Machine-learning estimates, not calculations

{"compound": "LaRh (001) on Ta (110)", "method": "ML-predicted r2SCAN+rVV10", "work of separation [J/m²]": 3.13}
{"compound": "P6422 TaSi2(0001) on Fm-3m Fe3Al(100)", "method": "ML-predicted r2SCAN+rVV10", "work of separation [J/m²]": 4.56}
{"compound": "Y₃TaO₇ (010) on cubic C (100)", "method": "ML-predicted r2SCAN+rVV10", "work of separation [J/m²]": 2.5}
{"compound": "Zr (0001) on K₂O (110)", "method": "ML-predicted r2SCAN+rVV10", "remark": "this method failed a lab check: work of separation", "work of separation [J/m²]": 1.69}
{"compound": "Hf₂Si (101) on Pd₂Ge (101̄0)", "method": "ML-predicted r2SCAN+rVV10", "work of separation [J/m²]": 3.89}
{"compound": "Hf₃Ge₂ (110) on K₃P (101̄0)", "method": "ML-predicted r2SCAN+rVV10", "remark": "this method failed a lab check: work of separation", "work of separation [J/m²]": 1.51}
{"compound": "Fe₄N (111) on BaAgP (0001)", "method": "ML-predicted r2SCAN+rVV10", "remark": "this method failed a lab check: work of separation", "work of separation [J/m²]": 0.93}
{"compound": "Fm-3m PtIn2(111) on R-3m RbLaO2(10-14)", "method": "ML-predicted r2SCAN+rVV10", "remark": "this method failed a lab check: work of separation", "work of separation [J/m²]": 0.76}
{"compound": "CoSi (110) on AcOCl (001)", "method": "ML-predicted r2SCAN+rVV10", "remark": "this method failed a lab check: work of separation", "work of separation [J/m²]": 0.36}
{"compound": "ThGe (100) on Ba₂OTe (001)", "method": "ML-predicted r2SCAN+rVV10", "remark": "this method failed a lab check: work of separation", "work of separation [J/m²]": 0.52}
{"compound": "Pnma Ni2Si(001) on P-62m TaN(10-10)", "method": "ML-predicted r2SCAN+rVV10", "work of separation [J/m²]": 3.8}
{"compound": "cubic HfO₂ (111) on Rb₂TeCl₆ (111)", "method": "ML-predicted r2SCAN+rVV10", "work of separation [J/m²]": 0.37}
{"compound": "P-62m TaN(11-20) on P42/mnm CoGa3(001)", "method": "ML-predicted r2SCAN+rVV10", "work of separation [J/m²]": 2.37}
{"compound": "C2/m Nb2Se(001) on P21/c La2Si2O7(001)", "method": "ML-predicted r2SCAN+rVV10", "remark": "this method failed a lab check: work of separation", "work of separation [J/m²]": 0.76}
{"compound": "NbAs (001) on Nb₅Se₄ (100)", "method": "ML-predicted r2SCAN+rVV10", "work of separation [J/m²]": 2.22}
{"compound": "PdGa (100) on Ti₂InN (0001)", "method": "ML-predicted r2SCAN+rVV10", "work of separation [J/m²]": 3.79}